CuZn(110) on Bi2O3(010) (bismite structure) | ML-r²SCAN+rVV10 with HSE06 band edges | E_c − E_F at the interface: 1.26 eV
Ir (111)/LiTaO3 (10−10) stack | ML-r²SCAN+rVV10 with HSE06 band edges | E_c − E_F at the interface: 1.98 eV
Sr (111)/Sr2TiO4 (001) stack | ML-r²SCAN+rVV10 with HSE06 band edges | E_c − E_F at the interface: -0.13 eV
In (101)/corundum-structured Ga2O3 (11−20) stack | ML-r²SCAN+rVV10 with HSE06 band edges | E_c − E_F at the interface: 0.35 eV
Sc(0001) on YTaO4(−111) (M′-fergusonite structure) | ML-r²SCAN+rVV10 with HSE06 band edges | E_c − E_F at the interface: 1.08 eV
Sc (0001)/Li2CO3 (001) stack | ML-r²SCAN+rVV10 with HSE06 band edges | E_c − E_F at the interface: 1.87 eV
Re (0001)/La2SiO5 (−101) stack | ML-r²SCAN+rVV10 with HSE06 band edges | E_c − E_F at the interface: 2.61 eV
Rh (001)/ZrSiO4 (100) stack | ML-r²SCAN+rVV10 with HSE06 band edges | E_c − E_F at the interface: 2.47 eV
Ta (110)/CaZrO3 (001) stack | ML-r²SCAN+rVV10 with HSE06 band edges | E_c − E_F at the interface: 1.15 eV
Hf (0001)/rutile-structured GeO2 (110) stack | ML-r²SCAN+rVV10 with HSE06 band edges | E_c − E_F at the interface: 0.35 eV
CuAu (101)/ZnWO4 (010) stack | ML-r²SCAN+rVV10 with HSE06 band edges | E_c − E_F at the interface: 0.89 eV
Sn (100)/AlF3 (01−12) stack | ML-r²SCAN+rVV10 with HSE06 band edges | E_c − E_F at the interface: 1.61 eV
Tl (0001)/LaInO3 (010) stack | ML-r²SCAN+rVV10 with HSE06 band edges | E_c − E_F at the interface: 1.70 eV
Rh(001) on LiYF4(112) (scheelite structure) | ML-r²SCAN+rVV10 with HSE06 band edges | E_c − E_F at the interface: 4.52 eV
CuAu (101)/Hf-terminated SrHfO3 (101) stack | ML-r²SCAN+rVV10 with HSE06 band edges | E_c − E_F at the interface: 2.90 eV
Re (0001)/ZrSiO4 (101) stack | ML-r²SCAN+rVV10 with HSE06 band edges | E_c − E_F at the interface: 2.80 eV